Surrogate-model predictions

According to estimated r²SCAN+rVV10, a Pd3Te2(010)/MgO(100) stack (remark: this method failed a lab check: work of separation) has a work of separation of 0.67 J/m².
At the estimated r²SCAN+rVV10 level, a NaF(100)/Ca4Sb2O(001) stack shows a work of separation of 0.56 J/m².
At the estimated r²SCAN+rVV10 level, a LiGa(110)/SmRh(111) stack shows a work of separation of 2.38 J/m².
According to estimated r²SCAN+rVV10, a Th2N2Te(101)/NaYS2(0001) stack has a work of separation of 1.34 J/m².
According to estimated r²SCAN+rVV10, Pnma MoGe2(101) on C2/m Nb6C5(021) has a work of separation of 2.87 J/m².
At the estimated r²SCAN+rVV10 level, a Mo3Ge(100)/Mg(10-11) stack shows a work of separation of 2.54 J/m².
According to estimated r²SCAN+rVV10, ZrO2(001) (tetragonal zirconia structure) with a Ba(110) overlayer (remark: this method failed a lab check: a work of adhesion's change between two substrates) has a work of separation of 1.28 J/m².
At the estimated r²SCAN+rVV10 level, a Ca(111)/AgCuS(001) stack (remark: this method failed a lab check: work of separation) shows a work of separation of 2.6 J/m².